Estimates for ideal, clean interfaces

| compound | theory | remark | ideal work of separation [J/m²] |
|---|---|---|---|
| trigonal Zr₅Te₆(112̄0)/tetragonal Pt₂Si(101) | estimated r2SCAN+rVV10 | - | 2.34 |
| hexagonal PdTe(0001)/TiSi₂(021) (Cmcm) | estimated r2SCAN+rVV10 | - | 2.34 |
| cubic Al(111)/rhombohedral TlBiS₂(101̄4) | estimated r2SCAN+rVV10 | this method failed a lab check: work of separation | 0.91 |
| Fd-3m LaRu2(100) on Pnma TiB(101) | estimated r2SCAN+rVV10 | - | 4.28 |
| tetragonal In(001)/cubic LaMg(100) | estimated r2SCAN+rVV10 | - | 2.05 |
| monoclinic MoO₂(010)/hexagonal YSi₂(101̄1) | estimated r2SCAN+rVV10 | - | 1.65 |
| cubic LuRh₂(111)/orthorhombic V₂C(010) | estimated r2SCAN+rVV10 | - | 4.83 |
| rhombohedral MnTiO₃(0001)/rhombohedral B(101̄1) | estimated r2SCAN+rVV10 | - | 2.85 |
| orthorhombic BaPd(010)/monoclinic ZrTe₃(001) | estimated r2SCAN+rVV10 | - | 1.09 |
| orthorhombic TiGe₂(111)/hexagonal Mg(101̄0) | estimated r2SCAN+rVV10 | - | 1.58 |
| rhombohedral MoB₂(101̄4)/orthorhombic Ag₂SeO₄(001) | estimated r2SCAN+rVV10 | this method failed a lab check: work of separation | 2.04 |
| P2/c Lu2WO6(100) on R-3c InF3(01-12) | estimated r2SCAN+rVV10 | - | 1.8 |